# A fitted model's guesses for materials that may not exist (not simulated directly)

ML-r2SCAN0 predicts that KCu2SiS4 in Pbcm has an electronic dielectric constant of 5.08.
ML-r2SCAN with hybrid band edges predicts that GaN with an a-Hf₀.₆Zn₀.₄O₁.₆ overlayer (remark: a learned potential made the glass; this method failed a lab check) has a conduction band discontinuity (barrier for electrons) of 1.27 eV.
ML-HSE06+SOC gives Si0.96875Sn0.03125/Si0.90625Ge0.09375 on Si0.25Ge0.75(001) (remark: this method failed a lab check) a conduction band lineup (Si₀.₉₀₆₂₅Ge₀.₀₉₃₇₅ measured from Si₀.₉₆₈₇₅Sn₀.₀₃₁₂₅) of 0.00 eV.
ML-HSE06 hybrid DFT predicts that orthorhombic Ca₂ZnSnO₅ in Cmc2₁ has an electronic dielectric constant of 3.64.
ML-PBEsol+SOC predicts that orthorhombic Sc₇Al₂₅Fe₃SiC₂₈ in Pnc2 has an electrical resistivity at 300 K of 77 uOhm cm.
ML-r2SCAN meta-GGA gives a-Si₀.₇₁Sc₀.₂₃Y₀.₀₆O₀.₉₉N₀.₅₈ (remark: a learned potential made the glass) a predicted band gap (tail states included) of 3.21 eV.
ML-r2SCAN meta-GGA gives trigonal YSc in P-31m an electrical resistivity at 300 K of 73 uOhm cm.
ML-r2SCAN meta-GGA gives the tetragonal UCuOS (102) surface in P4/nmm an IP of 2.78 eV.
ML-r2SCAN meta-GGA gives the monoclinic NaLaPdO₃ (001) surface in C2/m an IP of 3.48 eV.
ML-r2SCAN+U gives monoclinic AlInNiO₅ in C2/c a mh of 2.58 mₑ.
ML-DD-RSH-CAM gives a native oxygen interstitial in monoclinic Ta₂O₅ in C2/c (remark: further charges may be stable) a (+/0) level relative to the valence band maximum of 2.37 eV.
ML-HSE06 hybrid DFT gives rhombohedral Sr₂NiTe₃O₁₂ in R-3m a predicted energy band gap of 3.01 eV.
ML-r2SCAN meta-GGA predicts that one copper and one vanadium atom with their lattice sites swapped in tetragonal VAg₄CuIn₂ in P4/mmm (charge: 0) has a defect formation energy E_form of a closely spaced antisite pair of 0.04 eV.
ML-r2SCAN meta-GGA predicts that H20C15Se15Cl4O2 in P-1 has an electronic dielectric constant of 4.32.
ML-r2SCAN+U gives monoclinic Sn₉As₆OSe₂ in Cm a predicted energy band gap of 0.00 eV.
an ML model of a learned potential gives a-SiO₂–MgO–Al₂O₃ (80.4 mol% SiO₂, 16.5 mol% MgO, 3.1 mol% Al₂O₃) a mass density of 2.30 g/cm3.
ML-r2SCAN meta-GGA gives Zr3Ti2Si3Ge2 in Pnma an electrical resistivity at 300 K of 38.9 uOhm cm.
an ML model of a learned potential gives a-Si₉Sb₅S₈₆ (at.%) a mass density of 2.11 g/cm3.
ML-r2SCAN+rVV10 predicts that amorphous B67Y21Si12 oxide (remark: a learned potential made the glass) has a mass density of 2.94 g/cm3.
ML-r2SCAN meta-GGA gives CaSi on amorphous HfO2 with 2 O/nm² between them (remark: a learned potential made the glass) a work of adhesion Wad for rigid separation of 2.90 J m-2.
ML-r2SCAN meta-GGA predicts that cubic NaCr₄SnSe₈ in F-43m has a plasma energy of 1.60 eV.
ML-RPBE predicts that the monoclinic Cs₂Gd₄Cu₄S₉ (20-1) surface in C2/m has a hydrogen adsorption energy calculated with the RPBE functional of 0.70 eV.
ML-r2SCAN+rVV10 gives orthorhombic Sc₄MgSb₅ in Immm an E_form of -0.92 eV atom⁻¹.
ML-HSE06+SOC gives InP/In0.6875Al0.3125As on In0.3125Al0.6875As(001) (remark: this method failed a lab check) a valence band lineup (InP measured from In₀.₆₈₇₅Al₀.₃₁₂₅As) of -0.36 eV.